Approximate values: calculated results with some random noise added.

The approximate DFT-HSE06 functional places the segregation energy E_seg from the GaAs interior for Al- or Ga-site Fe at the Al0.25Ga0.75As-on-GaAs(001) interface (1.56·10¹⁴ at./cm²) at about 0.01 eV.
For substitutional Te on Ge or Si sites at the Si0.5Ge0.5/Si(001) interface (0.84·10¹⁴ at./cm²) (remark: the alloy is an ordered stand-in), the approximate DFT-r2SCAN segregation energy E_seg from the Si0.5Ge0.5 interior is about -0.17 eV.
What does approximate DFT-r2SCAN give for the energy change on moving the impurity from bulk germanium to the interface of GaAs on Ge(001) with Be incorporated on Ge sites at the interface (0.78·10¹⁴ at./cm²)? about -0.64 eV.
Using approximate DFT-r2SCAN, we find that the energy change on moving the impurity from bulk silicon to the interface for substitutional C on Ge or Si sites at the Ge/Si(111) interface (1.95·10¹⁴ at./cm²) is 0.0 eV.
The value we adopt for the approximate DFT-r2SCAN segregation energy E_seg from the In0.5Ga0.5As interior of Be in place of Ga or In at the interface of In0.5Ga0.5As on InP(001) (1.43×10¹⁴ per cm²) is about 0.0 eV.
If approximate DFT-HSE06 is used for Zn in place of Ge or Si at the interface of Ge on Si(110) (1.59×10¹⁴ per cm²), the resulting energy change on moving the impurity from bulk silicon to the interface is -0.9 eV.
[approximate DFT-HSE06] The segregation energy E_seg from the Si0.75Ge0.25 interior for substitutional B on Ge or Si sites at the Si0.75Ge0.25/Si(001) interface (1.69·10¹⁴ at./cm²) (remark: the alloy is an ordered stand-in) is about 0.1 eV.
We report the approximate DFT-r2SCAN segregation energy E_seg from the In0.5Al0.5P interior for Sb replacing P at the interface between In0.5Al0.5P and the In0.5Ga0.5P(001) substrate (0.78·10¹⁴ at./cm²) as about -0.23 eV.
For the segregation energy E_seg from the In0.5Al0.5P interior of Cu as an interstitial at the interface of In0.5Al0.5P on In0.5Ga0.5P(001) (1.55×10¹⁴ per cm²), approximate DFT-HSE06 yields about 0.01 eV.
Question: For Al- or Ga-site Ge at the Al0.25Ga0.75As-on-GaAs(001) interface (0.78·10¹⁴ at./cm²), what is the segregation energy E_seg from the GaAs interior in approximate DFT-r2SCAN? Answer: about 0.00 eV.
The short answer is that the approximate DFT-HSE06 segregation energy E_seg from the GaAs interior for P replacing As at the interface between In0.25Ga0.75As and the GaAs(001) substrate (1.56·10¹⁴ at./cm²) is about -0.02 eV.
We consider H as an interstitial at the interface of Ge on Si(001) (1.69×10¹⁴ per cm²), for which the approximate DFT-r2SCAN energy change on moving the impurity from bulk germanium to the interface is about -0.27 eV.
The approximate DFT-r2SCAN data give the energy change on moving the impurity from bulk silicon to the interface for substitutional Sb on Ge or Si sites at the Si0.5Ge0.5/Si(001) interface (1.69·10¹⁴ at./cm²) (remark: the alloy is an ordered stand-in) as 0.0 eV.
The value we adopt for the approximate DFT-r2SCAN segregation energy E_seg from the GaP interior of an interstitial oxygen impurity at the film-substrate interface of GaP on Si(001) (0.84·10¹⁴ at./cm²) is about -1.5 eV.
Next is an interstitial oxygen impurity at the film-substrate interface of GaAs on Ge(110) (1.46·10¹⁴ at./cm²), where approximate DFT-HSE06 puts the energy change on moving the impurity from bulk germanium to the interface at about -0.2 eV.
Entry for Bi in place of As at the interface of Al0.5Ga0.5As on GaAs(001) (1.56×10¹⁴ per cm²): approximate DFT-r2SCAN segregation energy E_seg from the Al0.5Ga0.5As interior = about -0.20 eV.
Next is P in place of N at the interface of AlN on GaN(0001) (2.85×10¹⁴ per cm²), where approximate DFT-r2SCAN puts the segregation energy E_seg from the AlN interior at -1.54 eV.
With the approximate DFT-HSE06 functional, the segregation energy E_seg from the Si0.5Ge0.5 interior for substitutional Zn on Ge or Si sites at the Si0.5Ge0.5/Si(111) interface (1.95·10¹⁴ at./cm²) (remark: the alloy is an ordered stand-in) works out to about 0.1 eV.
